This document contains no calculations or measurements, only machine-learned estimates of what each named method would give. Some random noise has been added.

Applied to a nickel–beryllium defect pair (Ni_Si–Be_Si) in silicon-I, ML-predicted HSE gives the E_bind (positive means attraction) for neutral defects as 0.8 eV.
ML-predicted HSE stepwise interstitial binding energy for germanium containing the Ru interstitial attached to a single Te2V defect (remark: all defects neutral): 2.00 eV.
In the ML-predicted HSE description of the Pt_Ge–Ti_Ge complex in α-Ge, the binding energy (positive if they attract) (between neutral defects) is 1.0 eV.
Estimated association energy (neutral pair from neutral constituents, energy cost of separating the pair) for a vacancy of Si next to interstitial Li in zinc-blende SiGe (F-43m, an ordered alloy) (ML-predicted HSE): 1.72 eV.
Applied to a dopant-vacancy complex of composition SeBiV in α-Ge (remark: all defects neutral), ML-predicted HSE gives the total cluster binding energy as about 4.2 eV.
For the interstitial-to-cluster binding energy for a vacancy whose nearest neighbours include three Al in germanium after capturing the vanadium interstitial (remark: all defects neutral), the ML-predicted HSE value is 2.8 eV.
The entry for an interstitial Mo atom held at a vacancy whose nearest neighbours include three Bi in diamond cubic Si records the ML-predicted HSE trapping energy (energy released when the neutral cluster binds one more neutral interstitial) as 1.5 eV.
